Estimates for ideal, clean interfaces

[ML-estimated r2SCAN+rVV10] La₂Pd₂O₅(100)/KMgF₃(100) interface: work of interfacial separation = 0.7 J m⁻²
[ML-estimated r2SCAN+rVV10] YN(100)/MgO(100) interface: work of interfacial separation = 0.6 J m⁻²
[ML-estimated r2SCAN+rVV10] ZrSi(001)/YOF(0001) interface (remark: this method failed a lab check: work of separation): work of interfacial separation = 0.8 J m⁻²
[ML-estimated r2SCAN+rVV10] Mo₃Te₄(112̄0)/BaNbO₃(110) interface: work of interfacial separation = 0.8 J m⁻²
[ML-estimated r2SCAN+rVV10] TiRu(110)/AcH₂(110) interface: work of interfacial separation = 2.3 J m⁻²
[ML-estimated r2SCAN+rVV10] Au(111)/Ti₃O(101̄1) interface: work of interfacial separation = 4.2 J m⁻²
[ML-estimated r2SCAN+rVV10] Ga₂Te₅(121)/Nd₂O₂Te(103) interface: work of interfacial separation = 0.7 J m⁻²
[ML-estimated r2SCAN+rVV10] PdHg(110)/Nb₃Ge(111) interface: work of interfacial separation = 2.8 J m⁻²
[ML-estimated r2SCAN+rVV10] C2/m Nb6C5(021) on Im-3m Na(100): work of interfacial separation = 1.3 J m⁻²
[ML-estimated r2SCAN+rVV10] Im-3m K(110) on Pm-3m TiRu(111): work of interfacial separation = 1.2 J m⁻²
[ML-estimated r2SCAN+rVV10] TiSi₂(021) [Cmcm]/GdScO₃(100) interface (remark: this method failed a lab check: work of separation): work of interfacial separation = 1.4 J m⁻²
[ML-estimated r2SCAN+rVV10] I4/m Ti5Se4(100) on P-3m1 ZrTe2(0001): work of interfacial separation = 0.4 J m⁻²
[ML-estimated r2SCAN+rVV10] R-3m RbLaO2(10-14) on R-3c LaAlO3(01-12): work of interfacial separation = 1 J m⁻²
[ML-estimated r2SCAN+rVV10] K(111)/Pd(111) interface: work of interfacial separation = 1.6 J m⁻²
[ML-estimated r2SCAN+rVV10] YMg(110)/Pt₂Ge(101̄0) interface: work of interfacial separation = 3.9 J m⁻²
[ML-estimated r2SCAN+rVV10] YH₂(111)/ZnO(0001)B interface (remark: this method failed a lab check: work of separation): work of interfacial separation = 2.4 J m⁻²